Every entry in this file is a machine-learned estimate of what the listed functional would return, not a calculated or measured result. Some random noise has been added.

Within estimated r2SCAN, the segregation energy (negative when the best interface site is more stable than a site inside the semiconductor) for a substitutional N atom in the interfacial region of YRh/Si(111) (remark: an idealized interface) comes to -2.3 eV.
In this work, the interfacial segregation energy for a single C interstitial at the plane of contact between EuSi2 and Si(110) (remark: an idealized interface) at the estimated r2SCAN level is -2.71 eV.
Estimated r2SCAN segregation energy (best interface site versus semiconductor bulk, negative values favour pile-up) for C occupying one Ge site at the buried interface of Cr (bcc)-covered Ge(001) (remark: an idealized interface): -1.0 eV.
The value we adopt for the estimated r2SCAN segregation energy (best interface site versus semiconductor bulk, negative values favour pile-up) of a substitutional Ga atom at the interface of SiGe(110) with an overlayer of NiGe (MnP type) (remark: an idealized interface) is -0.6 eV.
The segregation energy (dopant energy at the best interface site minus that inside the semiconductor) for Pd at an interstitial site at the junction of Cr and SiGe(110) (remark: an idealized interface), according to estimated r2SCAN, is -1.8 eV.
Q: What is the estimated r2SCAN segregation energy (dopant energy at the best interface site minus that inside the semiconductor) for a single Ag interstitial where Ru (hcp) meets Si(110) (remark: an idealized interface)? A: -1.9 eV.
For a single Zn interstitial where LaPt5 meets Ge(111) (remark: an idealized interface), the estimated r2SCAN interfacial dopant segregation energy is -2.7 eV.
Using estimated r2SCAN, we find that the segregation energy for the Cl_i defect sitting between the C49-TiSi2 (C49) film and the Ge(001) surface (remark: an idealized interface) is -3.84 eV.
The table lists the estimated r2SCAN segregation energy (minimum dopant energy over interface sites minus its energy within the semiconductor) for interstitial Pd sitting between the YCu2 film and the SiGe(001) surface (remark: an idealized interface) as -2.5 eV.
